Approximate values from a learned model for materials that may not exist (not calculations).

Fe6Mo4W8N15O6 (I-4) was studied in ML-r²SCAN, where its bulk modulus B_0 equals 275 GPa.
Within ML-r²SCAN, Pr4Ga12FePd7 (P1) is found to have a bulk modulus B_0 of 102 GPa.